# Surrogate-model predictions (not first-principles results)

Within ML-DFT-r2SCAN, SrCa2MoN4 [Pmn2_1, orthorhombic] (at T = 300 K) is found to have an isotopically pure lattice thermal conductivity of 7 W/(m K).

Within ML-DFT-r2SCAN, NaB3O5 [Im-3, cubic] (at T = 300 K) is found to have an isotopically pure lattice thermal conductivity of 2.0 W/(m K).